{"formula": "sodium fluoride", "sg": "Fm-3m", "xc": "ML-DD-r2SCANH", "estimated E_gap [eV]": 11.26}
{"formula": "Ca2CuSn", "sg": "P4/mmm", "case": "(111) face", "xc": "ML-PBEsol", "work function Φ [eV]": 3.21}
{"formula": "La4IrAsSe2", "sg": "P2/m", "xc": "ML-r2SCAN+rVV10", "unscreened plasma frequency [eV]": 2.36}
{"formula": "As (0001) contact to ML Sb2Te3", "xc": "ML-r2SCAN+rVV10", "unrelaxed interfacial cleavage energy [J/m²]": 0.29}
{"formula": "Mo3Si on CdSe (000-1)", "xc": "ML-r²SCAN", "γ_int [J/m²]": 1.35}
{"formula": "C5H10Cl2O2", "sg": "Cc", "xc": "ML-r2SCAN+rVV10", "heat of formation [eV/atom]": -0.39}
{"formula": "Sn (101) contact to ML PtSe2", "xc": "ML-r2SCAN+rVV10 with HSE06 band edges", "remark": "this method failed a lab check", "φBn [eV]": 0.73}
{"formula": "elemental phosphorus", "sg": "Fm-3m", "case": "silver dissolved at low concentration", "xc": "ML-r²SCAN", "ΔH_sol (elemental solute reference) [eV]": 0.62}
{"formula": "Na2BaSiTe4", "sg": "I-42m", "xc": "ML-r²SCAN", "electronic part of the relative permittivity at the r²SCAN level": 6.02}
{"formula": "FrNiCoF6", "sg": "Imma", "xc": "ML-r2SCAN+U and HSE06", "low-frequency dielectric constant": 7.6}
{"formula": "amorphous Ge0.47Se0.3Te0.13Ga0.1", "xc": "ML-HSE06", "remark": "a learned potential made the glass", "estimated Eg excluding tail states [eV]": 1.59}
{"formula": "KTa0.5Sb0.5O3/KNbO3 on La0.5Bi0.5GaO3(001)", "xc": "an ML model of a dielectric-dependent hybrid+SOC", "remark": "this method failed a lab check", "Ec(KNbO3) - Ec(KTa0.5Sb0.5O3) [eV]": -2.00}